ML estimates for materials that may not exist (not simulated directly):

At the ML-DFT-r2SCAN level, the Ru(La) alloy at 500 K shows a segregation free energy at grain boundaries (ΔF$_{seg}$) of -1.62 eV.

According to an ML model of a dielectric-dependent hybrid + SOC, the SrSn$_{x}$Ge$_{1-x}$O$_{3}$ (x = 0.75)/CaTiO$_{3}$ heterojunction on LaAlO$_{3}$(001) (remark: this method failed a lab check) has a barrier height for electrons going from the first layer to the second layer of 0.00 eV.

At the ML-DFT-r2SCAN level, crystalline Pd$_{3}$Mo/HfSiO$_{4}$ (remark: a learned potential made the glass; this method failed a lab check) shows an effective work function of 4.85 eV.

According to ML-r2SCAN+rVV10 with HSE06 band edges, LuS (100) deposited on monoclinic Ga$_{2}$O$_{3}$ (100) (remark: this method failed a lab check) has an n-type Schottky barrier height of -0.17 eV.

At the ML-DFT-r2SCAN level, NiNb$_{5}$W$_{2}$ (I4/mmm) shows an E$_{form}$ of -0.01 eV per atom.

According to ML-r2SCAN+rVV10, BaHgSb (P63/mmc) (remark: without LO-TO splitting) has a highest Γ-point phonon frequency of 136 cm⁻¹.

According to ML-DFT-r2SCAN, the (110) surface of VTe4 (P4/mcc) has a *CO adsorption energy ΔE from r2SCAN of -0.26 eV.

According to an ML model of a dielectric-dependent hybrid + SOC, PbHfO3/LaGaO3 on YRhO3(001) (remark: this method failed a lab check) has a barrier height for electrons going from the first layer to the second layer of 1.63 eV.

At the ML model of the study of adsorption in HSE06 (starting from r2SCAN's structures) level, the (111) face of Sc$_{2}$Fe$_{3}$Co (P$\bar{4}$3m) shows a S adsorption energy (HSE06) of -3.36 eV.

According to ML-DFT-r2SCAN, Nb5VSb2 (P-4m2) has an estimated band gap of 0.00 eV.

At the ML-optB86b-vdW level, PrNdIBrO$_{2}$ (P2$_{1}$/c) shows an E$_{form}$ of -2.89 eV per atom.

According to ML-DFT-r2SCAN, the (110) face of Sr$_{4}$CuSi$_{5}$Pt$_{3}$Rh$_{3}$ (P1) has a WF of 2.89 eV.

At the ML-r2SCAN+rVV10 level, RuAl (110)/Ca$_{2}$SiO$_{4}$ (100) (remark: this method failed a lab check) shows a work per unit area to separate the interface into two free surfaces of 0.87 J/m².

At the ML-DFT-PBEsol level, the (201) face of ordered HfGe$_{0.5}$Si$_{1.5}$ (C222$_{1}$) shows a surface energy σ of 1.82 J/m².

According to ML-DFT-r2SCAN, Pt7Se4 (P21212) has a plasma energy ħω_p (r2SCAN) of 2.34 eV.

According to ML-r2SCAN+rVV10, Ga2V3O8 (Cmcm) has an estimated band gap of 0.09 eV.